Within ML-r2SCAN+rVV10, Ba4Te3S (Pmmm) (at 300 K) is found to have a heat capacity at constant volume (Cv) of 1.00 MJ/(m³ K).
Bi2ScNbO7 (Imma) (calculated at 300 K) was studied in ML-r²SCAN, where its heat capacity at constant volume (Cv) equals 2.51 MJ/(m³ K).
Within ML-r²SCAN, CuPr2OsO6 (P21/c) (at 300 K) is found to have a heat capacity at constant volume (Cv) of 2.70 MJ/(m³ K).
Within ML-r2SCAN+rVV10, LiInSe3 (Cmc2_1) (calculated at 300 K) is found to have a heat capacity at constant volume (Cv) of 1.67 MJ/(m³ K).
Within ML-r²SCAN, YAgSeO (P-4m2) (calculated at 300 K) is found to have a heat capacity at constant volume (Cv) of 2.02 MJ/(m³ K).
Within ML-r²SCAN, CdZnS2 (I-42d) (at 300 K) is found to have a heat capacity at constant volume (Cv) of 1.70 MJ/(m³ K).
NaP3O8 (C2/m) (calculated at 300 K) was studied in ML-r²SCAN, where its heat capacity at constant volume (Cv) equals 2.10 MJ/(m³ K).
Within ML-r²SCAN, Nd2V4BiSbO16 (I-4m2) (calculated at 300 K) is found to have a heat capacity at constant volume (Cv) of 2.18 MJ/(m³ K).
Within ML-r²SCAN, SrPd(BO3)2 (R-3) (at 300 K) is found to have a heat capacity at constant volume (Cv) of 2.30 MJ/(m³ K).
Within ML-r²SCAN, Sr2VSbO6 (R3) (at 300 K) is found to have a heat capacity at constant volume (Cv) of 2.60 MJ/(m³ K).
BiIn3O6 (C2/m) (calculated at 300 K) was studied in ML-r²SCAN, where its heat capacity at constant volume (Cv) equals 2.37 MJ/(m³ K).
Within ML-r2SCAN+U, USO5 (Pcca) (calculated at 300 K) is found to have a heat capacity at constant volume (Cv) of 1.94 MJ/(m³ K).
Ca9Si3N2 (C2) (calculated at 300 K) was studied in ML-r²SCAN, where its heat capacity at constant volume (Cv) equals 1.55 MJ/(m³ K).
Within ML-r2SCAN+U, Gd2Ni2O5 (R32) (calculated at 300 K) is found to have a heat capacity at constant volume (Cv) of 2.70 MJ/(m³ K).
Within ML-r²SCAN, Ho4ZrTiS10 (Pnma) (calculated at 300 K) is found to have a heat capacity at constant volume (Cv) of 1.88 MJ/(m³ K).
Cd2SiGeF12 (P2) (calculated at 300 K) was studied in ML-r2SCAN+U, where its heat capacity at constant volume (Cv) equals 2.57 MJ/(m³ K).
Within ML-r2SCAN+rVV10, SbBiTe3 (P-31m) (calculated at 300 K) is found to have a heat capacity at constant volume (Cv) of 1.16 MJ/(m³ K).
La6Ti2V2Ga2O19 (C2) (at 300 K) was studied in ML-r2SCAN+U, where its heat capacity at constant volume (Cv) equals 2.68 MJ/(m³ K).
Within ML-r²SCAN, LaHfSbO6 (P-31c) (at 300 K) is found to have a heat capacity at constant volume (Cv) of 2.21 MJ/(m³ K).
BaFeNiPbO5 (Pnma) (calculated at 300 K) was studied in ML-r2SCAN+U, where its heat capacity at constant volume (Cv) equals 2.48 MJ/(m³ K).
Within ML-r2SCAN+U, magnesium cobalt sulfide (MgCo2S4) (Fd-3m) (calculated at 300 K) is found to have a heat capacity at constant volume (Cv) of 2.14 MJ/(m³ K).
Mg3WO6 (P2_1/c) (calculated at 300 K) was studied in ML-r²SCAN, where its heat capacity at constant volume (Cv) equals 2.95 MJ/(m³ K).
Within ML-r²SCAN, Sr2Cu2ZrSe5 (C2/m) (calculated at 300 K) is found to have a heat capacity at constant volume (Cv) of 1.70 MJ/(m³ K).
Within ML-r2SCAN+rVV10, potassium tetrathiophosphate (K3PS4) (Cmc2_1) (calculated at 300 K) is found to have a heat capacity at constant volume (Cv) of 1.38 MJ/(m³ K).
Sr3Nb4Al2Co4As4 (I-42d) (calculated at 300 K) was studied in ML-r²SCAN, where its heat capacity at constant volume (Cv) equals 2.00 MJ/(m³ K).
Sr2CuUO6 (I4/m) (calculated at 300 K) was studied in ML-r²SCAN, where its heat capacity at constant volume (Cv) equals 2.52 MJ/(m³ K).
Within ML-r2SCAN+rVV10, Sr2Ca2MnFeAs4 (P-1) (calculated at 300 K) is found to have a heat capacity at constant volume (Cv) of 1.60 MJ/(m³ K).
Within ML-r2SCAN+U, Ba2YCr3O7 (Pmmm) (calculated at 300 K) is found to have a heat capacity at constant volume (Cv) of 2.54 MJ/(m³ K).
Within ML-r²SCAN, Al2Cd3GaAg3S9 (Cm) (calculated at 300 K) is found to have a heat capacity at constant volume (Cv) of 1.65 MJ/(m³ K).
Within ML-r²SCAN, Ba3BiRhO6 (R-3c) (calculated at 300 K) is found to have a heat capacity at constant volume (Cv) of 2.15 MJ/(m³ K).
B3GaP4 (P-43m) (calculated at 300 K) was studied in ML-r²SCAN, where its heat capacity at constant volume (Cv) equals 2.06 MJ/(m³ K).
Within ML-r2SCAN+U, Ca2TiO4 (Fddd) (at 300 K) is found to have a heat capacity at constant volume (Cv) of 2.24 MJ/(m³ K).